Estimated by a model fitted to DFT

Compound	Symmetry	Case	Method	Result
HfO2	Pca21	Li interstitial adjacent to As on the O sublattice	ML-HSE06	stabilization energy of the pair in As_O(+3) + Li_i(+1) → As_O–Li_i(+4) -0.07 eV
3C-SiC	F-43m	first-neighbour pair formed by the C monovacancy and the Sb-on-C substitution	surrogate HSE06	reaction energy gain for Sb_C(+1) + v_C(0) → Sb_C–v_C(+1) 1.87 eV